Machine-learning estimates, not calculations

Formula	Functional	Remark	Work of separation per unit area [J m⁻²]
I4/mcm Ir3Si(110) deposited on Fm-3m Co2MnSi(110)	estimated r²SCAN+rVV10	-	4.7
I41md NbAs(103) deposited on Fm-3m RbCl(100)	estimated r²SCAN+rVV10	this method failed a lab check: work of separation	0.36
Pm-3m BaSnO3(110) deposited on Ama2 Sr2GeSe4(010)	estimated r²SCAN+rVV10	-	1.18
Pm-3m TbHg(100) deposited on Pnma Sn2S3(001)	estimated r²SCAN+rVV10	this method failed a lab check: work of separation	4.02